A fitted model's guesses for possibly hypothetical materials

cobalt-zirconium-iron metallic glass (76 at.% Co, 16 at.% Zr and 8 at.% Fe) was studied in ML-r2SCAN (remark: a learned potential made the glass; the modulus is about 15% above a fully relaxed glass's), where its Young's modulus equals 140 GPa.
Within ML-r2SCAN, PdNi₂Ir₂Fe₄ [F4̄3m, cubic] is found to have an E_f of -0.08 eV atom⁻¹.
BP (100) (F4̄3m)/LaN (100) (Fm3̄m) was studied in ML-r2SCAN+rVV10 with HSE06 band edges, where its valence band offset E_v(BP) − E_v(LaN) equals 0.50 eV.
Within ML-r2SCAN, NbVB₆O₁₄ [R32, rhombohedral] is found to have a G of 20.1 GPa.